Predictions of a model fitted to DFT for possibly hypothetical materials.

We ran ML-DFT (r2SCAN) on the (100) surface of Au$_{2}$Cr [No. 58] and found that its work function φ is 4.7 eV.
When the (20$\bar{1}$) surface of TiTa$_{3}$O$_{6}$ [No. 11] is calculated with ML-DFT (r2SCAN), the work function φ is 3.8 eV.
We ran ML-DFT (r2SCAN) on the (001) surface of Ta$_{3}$Nb$_{3}$AlFe [No. 12] and found that its work function φ is 4.2 eV.
When the (20-1) surface of Pd8Ge2Bi [C2/m] is calculated with ML-DFT (r2SCAN), the work function φ is 4.6 eV.
We ran ML-r²SCAN+rVV10 on the (102) surface of Ta5AsSb2 [I4/mcm] and found that its work function φ is 4.2 eV.
When the (100) surface of YbPtZnGa [No. 5] is calculated with ML-DFT (r2SCAN), the work function φ is 3.8 eV.
When the (221) surface of ScTi$_{2}$S$_{2}$ [No. 127] is calculated with ML-DFT (r2SCAN), the work function φ is 3.4 eV.
We ran ML-DFT (r2SCAN) on the (110) surface of SnP [No. 109] and found that its work function φ is 4.4 eV.